formula  space group  system  theory  remark  result
Ba₂MnF₇  Cc  -  ML-r2SCAN+U  -  hole mass 24 m_e
Li2ZnW2O8  P-1  -  ML-HSE06  -  estimated band gap 4.8 eV
FeAs  P6₃/mmc  -  ML-PBEsol  -  resistivity at 300 K 51 μΩ cm
monolayer ZrS2 on RuO2(110)  -  -  ML-r2SCAN+rVV10  -  unrelaxed work of separation 0.3 J/m²
Y₅Cu₄In  P4/mmm  -  ML-r2SCAN  -  plasma frequency 4.2 eV
Y₃Ir₂Ga₂  Pbcm  -  ML-PBEsol  -  estimated band gap 0.0 eV
La₃Sb₂Te  I4/mmm  (110) face  ML-r2SCAN  -  surface energy 0.5 J/m2
Li-ended LiAlO₂(101) (γ-LiAlO2 structure) covered by Re(0001)  -  -  ML-r2SCAN+rVV10  this method failed a lab check  work of separation 0.8 J/m²